Machine-learning estimates, not calculations

| compound | method | remark | work of separation W_sep [J m-2] |
|---|---|---|---|
| Pnma Ru2Si(010) on P4/mmm FeNi(001) | ML-estimated r²SCAN+rVV10 | - | 4.7 |
| P-3m1 ZrTe2(0001) on P63/mmc Sm(0001) | ML-estimated r²SCAN+rVV10 | - | 1.6 |
| rhombohedral Sr2NI (10-14) on rhombohedral B6As (10-11) | ML-estimated r²SCAN+rVV10 | - | 0.7 |
| Pd (111)/Si-terminated W5Si3 (110) stack | ML-estimated r²SCAN+rVV10 | this method has passed no lab check, and failed one on pairs that react | 4.2 |
| hexagonal YCo5 (10-10) on cubic Pt (100) | ML-estimated r²SCAN+rVV10 | - | 4.4 |
| Fm-3m Co2FeAl(111) on I4mm BaSrTi2O6(110) [perovskite (100)] | ML-estimated r²SCAN+rVV10 | this method failed a lab check: work of separation | 1.9 |
| Y (0001)/Mo2C (101) stack | ML-estimated r²SCAN+rVV10 | this method has passed no lab check, and failed one on pairs that react | 3.7 |
| cubic Cu3Au (110) on cubic BN (100) | ML-estimated r²SCAN+rVV10 | this method failed a lab check: work of separation | 2.7 |
| cubic LaPd3 (100) on monoclinic Hf2Te (001) | ML-estimated r²SCAN+rVV10 | - | 2.3 |
| I41/amd Sn(110) on P63/mmc Cd(0001) | ML-estimated r²SCAN+rVV10 | - | 0.9 |
| hexagonal Ti (0001) on tetragonal Cu2CdGeTe4 (001) | ML-estimated r²SCAN+rVV10 | this method failed a lab check: work of separation | 2.7 |
| cubic TmTl (111) on cubic Pb (111) | ML-estimated r²SCAN+rVV10 | - | 1.6 |
| Sr (001)/BeO (10−10) stack | ML-estimated r²SCAN+rVV10 | this method failed a lab check: a work of adhesion's change between two substrates | 0.6 |
| cubic Ac (111) on hexagonal MoTe2 (0001) | ML-estimated r²SCAN+rVV10 | this method failed a lab check: work of separation | 1.1 |
| cubic PrCd (111) on cubic LaBi (100) | ML-estimated r²SCAN+rVV10 | - | 1.3 |
| P63mc CdS(10-10) on P3121 BiPO4(10-10) | ML-estimated r²SCAN+rVV10 | - | 0.4 |
| Ce (111)/CoSi2 (110) stack | ML-estimated r²SCAN+rVV10 | this method has passed no lab check, and failed one on pairs that react | 3.5 |
| cubic TiW (100) [bcc (100)] on hexagonal LaCu2 (0001) | ML-estimated r²SCAN+rVV10 | - | 3.7 |
| trigonal GeO2 (10-10) on cubic CaF2 (111) | ML-estimated r²SCAN+rVV10 | - | 1.3 |
| tetragonal TiGa3 (101) on tetragonal MnPd (110) | ML-estimated r²SCAN+rVV10 | - | 3.1 |
| cubic LaB6 (111) on tetragonal MoO2 (101) | ML-estimated r²SCAN+rVV10 | - | 2.3 |
| Pm-3m BaMoO3(100) on Fm-3m ThSe(100) | ML-estimated r²SCAN+rVV10 | - | 3.4 |
| Be (0001)/VB (111) stack | ML-estimated r²SCAN+rVV10 | this method has passed no lab check, and failed one on pairs that react | 4.3 |
| orthorhombic PtGe (011) on hexagonal Ta2AlC (0001) | ML-estimated r²SCAN+rVV10 | - | 3.7 |
| hexagonal Ti2GaC (0001) on hexagonal Ho (10-10) | ML-estimated r²SCAN+rVV10 | - | 3.1 |
| I4mm Pb2ZrTiO6(100) [perovskite (110)] on P4/nmm TmOI(001) | ML-estimated r²SCAN+rVV10 | - | 0.3 |
| Pm-3m Ca3BiN(100) on Fm-3m Ar(111) | ML-estimated r²SCAN+rVV10 | - | 0.1 |
| orthorhombic AlGaN2 (010) [wurtzite (10-10)] on orthorhombic CaSO4 (001) | ML-estimated r²SCAN+rVV10 | - | 0.6 |
| cubic Ti2C (110) on tetragonal LaOBr (001) | ML-estimated r²SCAN+rVV10 | this method failed a lab check: work of separation | 0.7 |
| cubic GaAs (110) on cubic GaP (100) | ML-estimated r²SCAN+rVV10 | - | 0.8 |
| hexagonal Mg (10-11) on tetragonal AgAlSe2 (101) | ML-estimated r²SCAN+rVV10 | this method failed a lab check: work of separation | 1.2 |
| cubic Ir (111) on tetragonal WSi2 (101) | ML-estimated r²SCAN+rVV10 | - | 4.8 |